# Values estimated by a neural network for known or invented materials (not simulated directly)

[ML-r2SCAN+rVV10 with HSE06 band edges] LaGa2(0001) (P6/mmm) on a SrSe3(001) (P-42_1m) substrate (remark: this method failed a lab check): n-type barrier height = 0.3 eV